interface between amorphous Sr₀.₇La₀.₃O₀.₈₄N₀.₂₁ and 4H-SiC
functional: ML-r2SCAN with hybrid band edges
remark: a learned potential made the glass; this method failed a lab check
conduction band offset (barrier for electrons): -0.80 eV